Crystal; Symmetry; Case; Theory; Migration energy [eV]
Ba3ZrZn3O29; Cmcm; Zr migration by the vacancy mechanism, charge: 2, path: the easiest; ML-r2SCAN on a learned potential's paths; 2.26
Ga7AlN8; F-43m; Al migration by the interstitial mechanism, charge: 3, path: the easiest; ML-r2SCAN on a learned potential's paths; 1.98
Sr3Ti2O7; I4/mmm; O migration by the vacancy mechanism, charge: -2, path: the easiest; ML-r2SCAN on a learned potential's paths; 0.70
TiVFe2; P4/mmm; Fe migration by the vacancy mechanism, path: the easiest; ML-r2SCAN on a learned potential's paths; 1.39
Na2ZnSiS4; Pc; Si vacancy (V(Si)) diffusion, ion charge: 2, path: the easiest; ML-HSE06 on a learned potential's paths; 1.07
InGa2As3; Cc; interstitial In diffusion, ion charge: 2, path: the easiest; ML-r2SCAN on a learned potential's paths; 0.75
Ti5Zn3; P63/mcm; Ti migration by the vacancy mechanism, path: the easiest; ML-r2SCAN on a learned potential's paths; 0.74
Li6LaAs3; Pnma; interstitial La diffusion, ion charge: 3, path: the easiest; ML-r2SCAN on a learned potential's paths; 1.05
FeNi5; Amm2; Ni vacancy (V(Ni)) diffusion, path: the easiest; ML-r2SCAN on a learned potential's paths; 1.04
Mo2Ge; I4_1/amd; Ge vacancy (V(Ge)) diffusion, path: the easiest; ML-r2SCAN on a learned potential's paths; 0.89
Ni2V3O9; P2_1; Ni vacancy (v(Ni)) diffusion, ion charge: 2, path: the easiest; ML-HSE06 on a learned potential's paths; 1.39
FeCo2; I4/mmm; interstitial Co diffusion, path: the easiest; ML-r2SCAN on a learned potential's paths; 0.26
Y5Sc3; Cmmm; Y vacancy (V(Y)) diffusion, path: the easiest; ML-r2SCAN on a learned potential's paths; 0.59
Ca2Cd4Te3Br4Cl2O9; P-1; Cd vacancy (V(Cd)) diffusion, ion charge: 2, path: the easiest; ML-r2SCAN+rVV10 on a learned potential's paths; 0.92
SrAsP2; C2/m; Sr vacancy (V(Sr)) diffusion, path: the easiest; ML-r2SCAN on a learned potential's paths; 0.96
Ni; Im-3m; Ni migration by the vacancy mechanism, path: the easiest; ML-r2SCAN on a learned potential's paths; 1.09
Y5TaMo2O16; P2/c; O vacancy (V(O)) diffusion, ion charge: -2, path: the easiest; ML-r2SCAN on a learned potential's paths; 0.80
HfMg9Zr3; C2/m; interstitial Mg diffusion, path: the easiest; ML-r2SCAN on a learned potential's paths; 0.18
Cr2CoGe; Imm2; Cr vacancy (V(Cr)) diffusion, path: the easiest; ML-r2SCAN on a learned potential's paths; 1.28
Zn5TeSe4; P42/nmc; Zn migration by the interstitial mechanism, charge: 2, path: the easiest; ML-r2SCAN on a learned potential's paths; 0.46
MgBe3Se4; P-43m; interstitial Se diffusion, path: the easiest; ML-r2SCAN+rVV10 on a learned potential's paths; 0.24
GaGe2Si4As; Pmm2; Si vacancy (V(Si)) diffusion, ion charge: 3, path: the easiest; ML-HSE06 on a learned potential's paths; 0.84
Be7ZnAs16; C2/c; interstitial Be diffusion, ion charge: 2, path: the easiest; ML-HSE06 on a learned potential's paths; 0.59
SrLa4S3NCl5; C2/c; Cl vacancy (V(Cl)) diffusion, ion charge: -1, path: the easiest; ML-HSE06 on a learned potential's paths; 0.74
Cu2NiO3; Pmmn; Ni vacancy (V(Ni)) diffusion, ion charge: 2, path: the easiest; ML-HSE06 on a learned potential's paths; 1.43
Y3Si2O8Cl; C2/c; Cl vacancy (V(Cl)) diffusion, ion charge: -1, path: the easiest; ML-r2SCAN on a learned potential's paths; 0.98
Ni2SiO4; Pnma; Ni migration by the interstitial mechanism, charge: 2, path: the easiest; ML-r2SCAN+U on a learned potential's paths; 0.92
Cd3CaS4; I-42m; Ca vacancy (V(Ca)) diffusion, ion charge: 2, path: the easiest; ML-r2SCAN on a learned potential's paths; 0.98
Y3In2Al3O12; Ia-3d; Y migration by the interstitial mechanism, charge: -1, path: the easiest; ML-r2SCAN on a learned potential's paths; 2.06
C12H11N3O; P21; C migration by the vacancy mechanism, charge: 2, path: the easiest; ML-HSE06 on a learned potential's paths; 0.97
C19H14N4OS; P-1; interstitial O diffusion, path: the easiest; ML-r2SCAN on a learned potential's paths; 0.81
Sr2V2O7; P-1; Sr migration by the vacancy mechanism, charge: 2, path: the easiest; ML-HSE06 on a learned potential's paths; 1.35